## Au28GePt3Y21 in #123
ML-r2SCAN results
imaginary dielectric function ε2 (interband only) at 2 eV: 9.8